Estimated by a model fitted to DFT

scandium sesquioxide in Ia-3, Re_i diffusion, bixbyite, triply positive
functional: surrogate r2SCAN meta-GGA
migration barrier: 2.04 eV

lithium metatantalate in R3c, Se_i diffusion, rhombohedral, doubly positive
functional: estimated r2SCAN meta-GGA
migration barrier: 1.34 eV

YF3 in Pnma, Zr migration by the interstitial mechanism, orthorhombic, charge +4
functional: estimated r2SCAN meta-GGA
migration barrier: 2.29 eV

trisilicon tetranitride in P63/m, C_i diffusion, β-phase, doubly positive
functional: ML-predicted HSE06 hybrid DFT
migration barrier: 1.06 eV

indium gallium zinc oxide in P2/m, interstitial vanadium diffusion, ordered crystalline, triply positive
functional: estimated r2SCAN meta-GGA
migration barrier: 1.09 eV

GaN in P63mc, Sr migration by the vacancy mechanism, wurtzite, on Ga's site, paired with a vacancy of Ga, charge -4
functional: ML-r2SCAN meta-GGA
migration barrier: 2.57 eV

carborundum in F-43m, Va_Si-mediated K_Si diffusion, 3C, singly positive
functional: surrogate HSE06 hybrid DFT
migration barrier: 5.2 eV

nickel disilicide in Fm-3m, Va_Si-mediated Cl_Si diffusion, fluorite-type
functional: ML-estimated r2SCAN meta-GGA
migration barrier: 1.61 eV

titanium(IV) oxide in I41/amd, Mo_i diffusion, anatase, net charge +4
functional: ML-predicted r2SCAN meta-GGA
migration barrier: 1.72 eV

diindium trioxide in Ia-3, Ge_i diffusion, bixbyite, doubly positive
functional: ML-predicted r2SCAN meta-GGA
migration barrier: 1.29 eV

calcium difluoride in Fm-3m, Pd_i diffusion, fluorite-type, doubly positive
functional: estimated r2SCAN meta-GGA
migration barrier: 2.06 eV

cadmium(II) telluride, Ti_i diffusion, singly positive
functional: estimated r2SCAN meta-GGA
migration barrier: 1.02 eV

strontium titanium trioxide in I4/mcm, F_i diffusion, tetragonal, singly negative
functional: ML-predicted r2SCAN meta-GGA
migration barrier: 0.96 eV

aluminium arsenide, Nb_i diffusion, net charge 0
functional: estimated r2SCAN meta-GGA
migration barrier: 1.82 eV

hafnium(IV) silicate in I41/amd, As_i diffusion, zircon-type, net charge +5
functional: surrogate r2SCAN meta-GGA
migration barrier: 1.52 eV

disilicon dinitride oxide in Cmc21, P_i diffusion, orthorhombic, triply positive
functional: ML-estimated HSE06 hybrid DFT
migration barrier: 1.34 eV

tin(IV) oxide in P42/mnm, Mo_i diffusion, rutile, net charge +4
functional: ML-estimated r2SCAN meta-GGA
migration barrier: 1.37 eV

germanium(IV) oxide in P42/mnm, W_i diffusion, rutile, doubly positive
functional: estimated r2SCAN meta-GGA
migration barrier: 2.05 eV

SnO in P4/nmm, N migration by the interstitial mechanism, tetragonal, charge -3
functional: ML-estimated r2SCAN meta-GGA
migration barrier: 1.22 eV

aluminum(III) oxide in C2/m, S_i diffusion, θ-phase, doubly positive
functional: ML-estimated r2SCAN meta-GGA
migration barrier: 0.71 eV

yttrium aluminium garnet in Ia-3d, Sb_i diffusion, garnet, net charge +5
functional: ML-estimated HSE06 hybrid DFT
migration barrier: 2.1 eV

red copper oxide in Pn-3m, S_i diffusion, cuprite, net charge 0
functional: ML-estimated r2SCAN meta-GGA
migration barrier: 0.5 eV

yttrium sesquioxide in Ia-3, Hf_i diffusion, bixbyite, net charge 0
functional: ML-predicted r2SCAN meta-GGA
migration barrier: 1.72 eV

magnesium monoxide, Va_Mg-mediated Ag_Mg diffusion, doubly negative
functional: estimated r2SCAN meta-GGA
migration barrier: 2.12 eV